tetragonal AsBiCa₄O (I4mm, tetragonal) was studied in ML-DFT-HSE06, where its electronic dielectric constant equals 7.5.

K2Ga2IrO7 (P4bm) was studied in ML-DFT-HSE06, where its electronic dielectric constant equals 3.8.

monoclinic ZnSe₂O₅ (zinc diselenite) (C2/c, monoclinic) was studied in ML-r2SCAN+rVV10 and HSE06, where its electronic dielectric constant equals 3.7.

Within ML-r2SCAN+U and HSE06, trigonal BiInO₃ (P31c, trigonal) is found to have an electronic dielectric constant of 5.0.

Within ML-DFT-HSE06, tetragonal BaLa₂O₅Pt (P4̄b2, tetragonal) is found to have an electronic dielectric constant of 4.8.

Within ML-DFT-r2SCAN, Ca2Lu2O5 (Pnma) is found to have a r2SCAN high-frequency relative permittivity of 3.6.

monoclinic Al₃AsP₃Sb (Cc, monoclinic) was studied in ML-DFT-r2SCAN, where its r2SCAN high-frequency relative permittivity equals 10.

Within ML-r2SCAN and r2SCAN+rVV10, monoclinic FS₃Tc (P2/c, monoclinic) is found to have an electronic dielectric constant of 6.9.